Estimates, from a fitted model

# ML-estimated average atomic volume [Å³]; ML-estimated heat of formation [eV per atom]
Li₄MgSe₄O₁₃: 12.54 -1.6
Ba2InRuS6: 24.2 -1.3
Gd₂Co₃Cu₉P₇: 13.70 -0.58
K₂MgO₂: 17.09 -2.0
Pbcn Pr₂GeB₂O₈: 11.50 -3.1
Tb6InBr10: 31.3 -1.8
ZrSeO: 16.79 -2.7
Si₄Ag₁₀FeCl₃O: 18.33 -0.31
P2₁/c SnSbAs: 26.3 -0.08
Fd3̄m TaCu₅Se: 13.98 -0.13
Na₂HClO: 16.01 -1.7
Sr₈Mn₂W₃O₂₄: 13.28 -2.6
GaCl₄C₄I₃N₂: 27.2 -0.16
In0.4Ge0.6: 22.9 0.02
CsRb4CSO: 33.1 -0.9
RbSbO₃: 16.20 -1.8
K2SnC4O8: 14.10 -1.6
H₂C₆I₂ClF: 17.78 -0.01
YSe₃: 24.4 -1.4
Pnma Sn₀.₀₁Ge₀.₉₉Ir: 15.37 -0.34
Mg₃H₁₈C₆S₃N₄O₉: 11.09 -0.9
FeSbYO₄Cl: 15.55 -2.3
FeHg₂C₄N₂O₄: 17.20 -0.57
K₂Ni₃As₄O₁₂: 14.00 -1.6